Estimates for ideal, clean interfaces

Ag2F(10-10)/Fe3O4(110) was studied in estimated r2SCAN+rVV10, where its work of separation equals 1.7 J m⁻².
Pa(101)/NbSb2(001) was studied in estimated r2SCAN+rVV10, where its work of separation equals 3.3 J m⁻².
Within estimated r2SCAN+rVV10, Li(110) on top of N-terminated ε-TaN-structured TaN(11−21) (remark: this method has passed no lab check, and failed one on pairs that react) is found to have a work of separation of 2.5 J m⁻².
P63/mcm Sc5Ge3(10-10) on Pnma CaZrO3(001) was studied in estimated r2SCAN+rVV10 (remark: this method failed a lab check: work of separation), where its work of separation equals 2.2 J m⁻².